{"formula": "Y3Sn7", "sg": "C2/m", "xc": "ML-r²SCAN", "plasma energy [eV]": 4.15}
{"formula": "ordered RhIn0.75Al0.25", "sg": "P4/mmm", "xc": "ML-r²SCAN", "plasma energy [eV]": 4.68}